Estimates from a network trained on simulations for real and hypothetical materials (not calculations):

orthorhombic InGe<sub>2</sub>As (#17) was studied in ML-r2SCAN+rVV10, where its heat of formation equals -0.08 eV atom⁻¹.
Within ML-r2SCAN+rVV10, Fe<sub>3</sub>Si (110)/monoclinic Al<sub>2</sub>O<sub>3</sub> (100) (remark: this method failed a lab check) is found to have a work per unit area to separate the interface into two free surfaces of 0.69 J/m².
Within ML-DFT-HSE06, cubic Ce<sub>2</sub>Sn<sub>2</sub>O<sub>7</sub> (#227) is found to have a high-frequency relative permittivity of 4.12.
Pd3Cu4 (R-3) was studied in ML-DFT-r2SCAN, where its predicted E<sub>gap</sub> equals 0.00 eV.
Within ML-DFT-r2SCAN, the (112) facet of orthorhombic Sc<sub>7</sub>Te (#63) is found to have a r²SCAN adsorption energy of HCOO of -3.88 eV.
Within ML-r2SCAN+rVV10, amorphous 49SiO<sub>2</sub>-39HfO<sub>2</sub>-12BaO (mol%) (remark: a learned potential made the glass) is found to have a mass density of 5.24 g/cm3.
Within ML-DFT-r2SCAN, a crystalline W<sub>3</sub>Pt gate on a-Al<sub>2</sub>O<sub>3</sub>, with 7 interfacial O atoms per nm² (remark: a learned potential made the glass) is found to have a work of separation with slabs frozen at the interface geometry of 1.64 J/m².
Within ML-r2SCAN+rVV10 with HSE06 band edges, YbSi<sub>2</sub> (10-11) on top of Sr<sub>2</sub>Nb<sub>2</sub>O<sub>7</sub> (010) (remark: this method failed a lab check) is found to have an n-type SBH of 0.01 eV.
Within ML-r2SCAN+rVV10, amorphous 65Ta<sub>2</sub>O<sub>5</sub>-35Bi<sub>2</sub>O<sub>3</sub> (mol%) (remark: a learned potential made the glass) is found to have a mass density of 8.13 g/cm3.
Within ML-r2SCAN+rVV10, Al<sub>3</sub>Sc (111) in contact with Ta-terminated Ta<sub>2</sub>N (0001) (ε-Fe2N structure) (remark: this method failed a lab check) is found to have a reversible work per unit area to separate the interface into two free surfaces of 4.21 J/m².
Within ML-HSE06 with spin–orbit coupling, AlAs0.75Sb0.25/In0.25Ga0.75Sb on InP(001) (remark: this method failed a lab check) is found to have a conduction band offset of In<sub>0.25</sub>Ga<sub>0.75</sub>Sb with respect to AlAs<sub>0.75</sub>Sb<sub>0.25</sub> of 0.05 eV.
monoclinic Nd<sub>3</sub>CuGe<sub>3</sub> (#12) was studied in ML-DFT-r2SCAN, where its room-temperature resistivity equals 105 μΩ·cm.
Within ML-r2SCAN+rVV10, CrB<sub>4</sub> (101)/BaSe<sub>3</sub> (100) (remark: this method failed a lab check) is found to have a work per unit area to separate the interface into two free surfaces of 1.58 J/m².
Within ML-r2SCAN+rVV10, orthorhombic SrAl<sub>2</sub>Te<sub>4</sub> (#40) is found to have a G of 15.9 GPa.
cubic Mg<sub>2</sub>IrCu (#225) was studied in ML-DFT-r2SCAN, where its compression modulus equals 117 GPa.
Within ML-BEEF-vdW, on RPBE's structures, the (010) surface of Sc5GeO5 (C2/m) is found to have a ΔE<sub>ads</sub> of O* (DFT, BEEF-vdW) of -1.94 eV.